Estimated by a model fitted to DFT

Task: estimate the ML-r2SCAN+rVV10 result for orthorhombic Cu3Sn(100) on a cubic Ge(111) substrate (remark: this method failed a lab check: work of separation).
Answer: W_sep 1.7 J/m^2